1. Os₄Co₅Sn (P1): ML-r2SCAN bulk modulus 239 GPa
2. CaTiAgCo (F4̄3m): ML-r2SCAN absorptive part of the interband relative permittivity at 1.5 eV 22.2
3. NaLaO₂ (P2₁): ML-r2SCAN zero-point energy correction 44.3 meV per atom
4. Ti₅Rh₆Zn (Immm): ML-r2SCAN √⟨v_F²⟩ 2.90 ×10⁵ m/s
5. Ba₂CdZrSe₅ (Cmc2₁): ML-r²SCAN+rVV10 shifted to the HSE06 gap direct absorption onset at α = 1 μm⁻¹ 1.73 eV
6. Mg₂TaP₃O₁₂ (R3): ML-r2SCAN A^U 0.38
7. Cu₂Cd₃O₅ (P2₁/c): ML-r²SCAN+U second-order elastic constant C11 212 GPa
8. Ca₅In₃ (I4/mcm): ML-r2SCAN estimated energy gap including spin-orbit interaction 0.00 eV